| Compound | Space group | Method | Hole effective mass mh* [m_0] |
|---|---|---|---|
| monoclinic Na2SnIr2S6 | C2/m | ML-DFT (r2SCAN) | 1.53 |
| triclinic LaV11O20 | P-1 | ML-r²SCAN+U | 6.8 |
| SnS2O6F2 | P21/c | ML-r²SCAN+rVV10 | 2.73 |
| C9H9BrI2Pd4 | P-1 | ML-r²SCAN+rVV10 | 3.9 |
| FeNb2F12 | C2/c | ML-r²SCAN+U+rVV10 | 41 |
| monoclinic Cs2Ag2ThO4 | P2_1 | ML-DFT (r2SCAN) | 3.11 |
| orthorhombic MgSb2O3Br2 | Pnma | ML-r²SCAN+rVV10 | 1.68 |
| CsGaI4 | I-4 | ML-r²SCAN+rVV10 | 1.91 |